Estimates for ideal, clean interfaces

crystal  theory  remark  result
Pb(111) (Fm3̄m) deposited on LaGa₂(0001) (P6/mmm)  estimated r²SCAN+rVV10  -  work of separation per unit area 1.82 J/m²
AcOCl(001) (P4/nmm) deposited on SrMg₂N₂(0001) (P3̄m1)  estimated r²SCAN+rVV10  -  work of separation per unit area 0.22 J/m²
Nb₅B₆(010) (Cmmm) deposited on VH₂(110) (Fm3̄m)  estimated r²SCAN+rVV10  -  work of separation per unit area 3.65 J/m²
Na(110) coating on NiSi(111) (MnP type)  estimated r²SCAN+rVV10  this method has passed no lab check, and failed one on pairs that react  interface separation energy 1.46 J/m²
TlBr(100) (Pm3̄m) deposited on CaHI(001) (P4/nmm)  estimated r²SCAN+rVV10  -  work of separation per unit area 0.2 J/m²
ScGe₂(021) (Cmcm) deposited on In(001) (I4/mmm)  estimated r²SCAN+rVV10  -  work of separation per unit area 1.36 J/m²
Pd₃Sn(100) (Pm3̄m) deposited on LaMg₂(100) (Fd3̄m)  estimated r²SCAN+rVV10  -  work of separation per unit area 3.36 J/m²
Pm-3m VIr3(110) on F-43m ScPtSb(100)  estimated r²SCAN+rVV10  this method failed a lab check: work of separation  work of separation per unit area 3.33 J/m²